Estimated by a model fitted to DFT

{"formula": "monoclinic ZrO2", "sg": "P21/c", "case": "nearest-neighbour pair of substitutional In on the Zr site and interstitial F", "xc": "surrogate HSE06", "binding energy (attraction positive) for In_Zr(0) + F_i(0) → In_Zr–F_i(0) [eV]": 1.46}
{"formula": "monoclinic HfO2", "sg": "P21/c", "case": "single Mg atom replacing Hf with the K interstitial as its nearest neighbour", "xc": "ML-HSE06", "binding energy with pair and constituents neutral [eV]": 4.9}
{"formula": "wurtzite ZnO", "case": "first-neighbour pair formed by Na substituting for Zn and Ge occupying one Zn site", "xc": "ML-estimated HSE06", "binding energy for all-neutral constituents [eV]": 3.42}
{"formula": "wurtzite GaN", "case": "Ca on Ga's site next to interstitial Cl", "xc": "estimated HSE06", "reaction energy gain for Ca_Ga(0) + Cl_i(+1) → Ca_Ga–Cl_i(+1) [eV]": 0.8}